Machine-learning estimates, not calculations

formula, functional, work of separation W_sep [J/m2]
V3Sb(111)/silver(100), ML-r2SCAN+rVV10, 2.38